Calculated results with some random noise added

We ran approximate DFT-HSE06 on an aluminum–zirconium defect pair (Al<sub>Hf</sub>–Zr<sub>Hf</sub>) in polar orthorhombic hafnium dioxide (space group #29) (remark: the host may rearrange around Al_Hf(+1)) and found that its E<sub>bind</sub> for Al<sub>Hf</sub><sup>+1</sup> + Zr<sub>Hf</sub><sup>0</sup> -> (Al<sub>Hf</sub>-Zr<sub>Hf</sub>)<sup>+1</sup> (> 0 is attractive) is 0.13 eV.
We ran approximate DFT-HSE06 on Al on Sc's site next to Mg on Sc's site in cubic Sc2O3 (space group Ia-3) (remark: the host may rearrange around Al_Sc–Mg_Sc(+1); the host may rearrange around Mg_Sc(+1)) and found that its E<sub>bind</sub> for Al<sub>Sc</sub><sup>0</sup> + Mg<sub>Sc</sub><sup>+1</sup> -> (Al<sub>Sc</sub>-Mg<sub>Sc</sub>)<sup>+1</sup> (> 0 is attractive) is 0.45 eV.
We ran approximate DFT-HSE06 on a chlorine–oxygen defect pair (Cl<sub>O</sub>–O<sub>i</sub>) in baddeleyite (zirconium oxide) (remark: Cl_O–O_i(0) has rearranged away from the named sites) and found that its E<sub>bind</sub> for neutral defects (> 0 is attractive) is 2.56 eV.
We ran approximate DFT-HSE06 on a germanium–selenium defect pair (Ge<sub>Si</sub>–Se<sub>Si</sub>) in diamond cubic silicon and found that its E<sub>bind</sub> for Ge<sub>Si</sub><sup>0</sup> + Se<sub>Si</sub><sup>+1</sup> -> (Ge<sub>Si</sub>-Se<sub>Si</sub>)<sup>+1</sup> (> 0 is attractive) is 0.01 eV.
When an aluminum–aluminum defect pair (Al<sub>Ge</sub>–Al<sub>Ge</sub>) in diamond-cubic germanium (space group #227) is calculated with approximate DFT-HSE06, the E<sub>bind</sub> for E<sub>F</sub> at the CBM (> 0 is attractive) is -0.73 eV.
We ran approximate DFT-HSE06 on F on S's site next to Ti on Mo's site in 2H-MoS2 (space group P63/mmc) and found that its E<sub>bind</sub> for neutral defects (> 0 is attractive) is 1.77 eV.
When a calcium–vacancy defect pair (Ca<sub>Al</sub>–V<sub>O</sub>) in α-aluminium oxide (space group #167) is calculated with approximate DFT-HSE06, the E<sub>bind</sub> for Ca<sub>Al</sub><sup>0</sup> + V<sub>O</sub><sup>+2</sup> -> (Ca<sub>Al</sub>-V<sub>O</sub>)<sup>+2</sup> (> 0 is attractive) is 1.38 eV.
We ran approximate DFT-HSE06 on Ga on As's site next to In on Ga's site in zinc-blende GaAs (space group F-43m) and found that its E<sub>bind</sub> for Ga<sub>As</sub><sup>-1</sup> + In<sub>Ga</sub><sup>0</sup> -> (Ga<sub>As</sub>-In<sub>Ga</sub>)<sup>-1</sup> (> 0 is attractive) is -0.04 eV.